Approximate values from a learned model for possibly hypothetical materials (not simulated directly)

Within ML-r²SCAN with HSE06 band edges, a NbNi3 contact on InAlP2(001) (remark: this method failed a lab check) is found to have a Schottky barrier to the conduction band of 1.10 eV.
Within ML-r²SCAN with HSE06 band edges, a native lithium interstitial in trigonal Li3CeBi2 in P-3m1 (in the growth regime where the defect forms most readily) (remark: further charges may be stable) is found to have a formation energy for EF in the middle of the band gap of 0.43 eV.
Within ML-r2SCAN, Ca3ZnSn2 in Pnma is found to have a predicted bandgap of 0.00 eV.
The (01-11) surface of NaZn2ScS4 in P-3m1 was studied in ML-r2SCAN, where its surface formation energy equals 0.55 J/m^2.